ML estimates for known or invented materials (not first-principles results)

At the ML-r2SCAN + SOC level, Ba6VCd6Ga3Sn2O23 (space group #14) shows a spin splitting Δ_CB of 0.0 meV.